Machine-learning estimates for known or invented materials:

- LiC$_{27}$Zr$_{26}$N$_{54}$ in P$\bar{1}$: ML-DFT-r2SCAN predicted E$_g$ 0.00 eV
- V4Te2As3Pt8 in Imma: ML-DFT-r2SCAN predicted E$_g$ 0.00 eV
- ZrMn4Ge6 in I-42m: ML-DFT-r2SCAN predicted E$_g$ 0.00 eV
- Mg2InSbO6 in P-4m2: ML-DFT-r2SCAN predicted E$_g$ 2.72 eV
- ordered Rb$_{0.5}$K$_{0.5}$FeBr$_4$ in P$\bar{1}$: ML-r2SCAN+U+rVV10 predicted E$_g$ 2.24 eV
- La$_3$Fe$_2$Si$_2$Au$_3$ in I4/mmm: ML-DFT-r2SCAN predicted E$_g$ 0.00 eV
- Zr$_2$RhPt$_9$ in Cmmm: ML-DFT-r2SCAN predicted E$_g$ 0.00 eV
- Mn$_2$ZnO$_2$F$_4$ in P$\bar{1}$: ML-r2SCANh predicted E$_g$ 2.32 eV